Estimates for ideal, clean interfaces

crystal; functional; interfacial work of separation [J/m2]
P21/c Pd7Se2(001) on Aem2 Ta3S2(010); ML-estimated r²SCAN+rVV10; 1.15
fcc silver (100)/tetragonal diiron boride (101) stack; ML-estimated r²SCAN+rVV10; 2.23
δ-Ni₂Si (101)/hexagonal niobium disilicide (0001) stack; ML-estimated r²SCAN+rVV10; 3.97
P63/mmc Ti(10-11) on P63/mmc Ti3SiC2(0001); ML-estimated r²SCAN+rVV10; 5.13